Output of a DFT surrogate for known or invented materials (not simulated directly).

Ti2N(110)–W(110) interface by ML-r2SCAN+rVV10 (remark: this method failed a lab check) → work of separation 3.90 J/m²
amorphous Ga–Sb–Se (21 at.% Ga, 31 at.% Sb and 48 at.% Se) by ML-r2SCAN+rVV10 (remark: a learned potential made the glass) → Young's modulus 29.4 GPa
Ge4Se3S in Pnma, (101) surface by ML-r2SCAN+D4 → surface energy 0.28 J/m²
BaH3C4SBrN2 in R3m, N/C site exchange, charge: 0 by ML-r2SCAN+rVV10 → energy to exchange two nearby atoms 0.15 eV
Au3Zn7 in Im-3m, (332) surface by ML-DFT-r2SCAN → surface energy 0.93 J/m²
IrCuMg12S10 in P42/mmc by ML-r2SCAN+rVV10 → bulk modulus 78 GPa
In4Nb9SmO21 in R3m, germanium at an interstitial site by an ML model of the study of a defect (r2SCAN, against HSE06's band edges, with one trapped carrier's self-interaction removed) (remark: further charges may be stable) → defect's formation energy in mid-gap, under the growth that favours it 1.87 eV
ZnCdOS in P63mc by ML-DFT-r2SCAN → static dielectric constant 10.2
WGe2/InP(001) stack by ML-DFT-r2SCAN → interface energy 1.20 J/m²
GaAs/In0.5Al0.5P interface, coherently strained to (001)-oriented Cd0.4375Mg0.5625S by ML-HSE06 with spin–orbit coupling (remark: this method failed a lab check) → hole barrier from the first layer into the second 0.79 eV
Ba2SrBi2 in Cmc21, Co on Sr's site by ML-r2SCAN+rVV10 with HSE06 band edges (remark: further charges may be stable) → transition level above valence band (0/-1) 0.83 eV
Tm24As8H in P2, (13-1) surface by ML-r2SCAN+rVV10 → work function 3.33 eV